Output of a DFT surrogate for materials that may not exist (not first-principles results):

Cs3BaPaGa2O8 (space group #147) by ML-r2SCAN => electron effective mass along the c axis 14 mₑ
Y3TaO7 (space group C2221) by ML-r2SCAN => electron effective mass along the c axis 0.8 mₑ
Sr2ZrSe4 (space group #55) by ML-r²SCAN+rVV10 => electron effective mass along the c axis 0.5 mₑ
CrPtPaO6 (space group #163) by ML-r²SCAN+U => electron effective mass along the c axis 3 mₑ